Output of a DFT surrogate for real and hypothetical materials (not simulated directly).

Within ML-r²SCAN, a-HfO₂ with a crystalline WZrC₂ metal gate (remark: a learned potential made the glass) is found to have a unrelaxed work of separation of 1.85 J/m².
a-Al₂O₃ with a Fe₃Cr metal gate was studied in ML-r²SCAN (remark: a learned potential made the glass), where its unrelaxed work of separation equals 2.13 J/m².
crystalline Ta3ZrC4 on amorphous HfO2 was studied in ML-r²SCAN (remark: a learned potential made the glass), where its unrelaxed work of separation equals 1.91 J/m².
a-Al₂O₃ with a crystalline Au₃Ru metal gate was studied in ML-r²SCAN (remark: a learned potential made the glass), where its unrelaxed work of separation equals 0.81 J/m².